Properties predicted by machine learning for real and hypothetical materials (not simulated directly):

Compound	Space group	Case	Method	Ionisation energy [eV]
Sr9LaMgPo3Ge2Te4(1 0 1) surface	No. 1	from the bulk band edges	ML-r2SCAN+rVV10	3.3
C8H4O4Sn	C2	(001) surface, from the bulk band edges	ML-DFT-HSE06	5.8